Estimated by a model fitted to DFT

Calculations on TiSi2(010) (Fddd) on orthorhombic PbBr2(001) with estimated r2SCAN+rVV10 (remark: this method failed a lab check: work of separation) yield a work of separation of 0.78 J/m².
Calculations on hexagonal Hf3Al3C5(0001) on cubic RhSi(100) with estimated r2SCAN+rVV10 yield a work of separation of 3.12 J/m².
With estimated r2SCAN+rVV10, we obtain for I-43d Bi4Si3O12(110) on Pnma YAlO3(100) a work of separation of 1.4 J/m².
With estimated r2SCAN+rVV10, we obtain for tetragonal Nb5Ge3(101) on α-W(110) a work of separation of 4.71 J/m².
Calculations on cubic LaS(100) on hcp Os(10-11) with estimated r2SCAN+rVV10 yield a work of separation of 2.52 J/m².
With estimated r2SCAN+rVV10, we obtain for P42/mnm Ti2N(111) on P63mc CdBr2(0001) [4H polytype] (remark: this method failed a lab check: work of separation) a work of separation of 1.42 J/m².
With estimated r2SCAN+rVV10, we obtain for I-42d ZnSiAs2(110) on R-3m RbTbSe2(10-11) a work of separation of 0.33 J/m².
With estimated r2SCAN+rVV10, we obtain for C15 YRh2(100) on α-W(111) a work of separation of 4.63 J/m².
With estimated r2SCAN+rVV10, we obtain for orthorhombic SrCaGe(001) on hexagonal MnTe(10-12) a work of separation of 1.16 J/m².
Calculations on cubic TiN(100) on orthorhombic V2B3(010) with estimated r2SCAN+rVV10 yield a work of separation of 5.82 J/m².
Calculations on P21/m ZrS3(001) on R3m InSe(0001) with estimated r2SCAN+rVV10 yield a work of separation of 0.28 J/m².
Calculations on cubic Nb3Pt(100) on orthorhombic BaPd(010) with estimated r2SCAN+rVV10 yield a work of separation of 1.97 J/m².
With estimated r2SCAN+rVV10, we obtain for monoclinic InTaO4(110) on cubic CuCl(110) a work of separation of 0.72 J/m².
Calculations on fcc Ac(100) on cubic Nb3Ge(100) with estimated r2SCAN+rVV10 yield a work of separation of 2.4 J/m².
Calculations on Fm-3m Ir(110) on P21/c LaTaO4(001) with estimated r2SCAN+rVV10 (remark: this method failed a lab check: work of separation) yield a work of separation of 1.71 J/m².
Calculations on cubic HfW2(111) on α-Al(100) with estimated r2SCAN+rVV10 yield a work of separation of 4.81 J/m².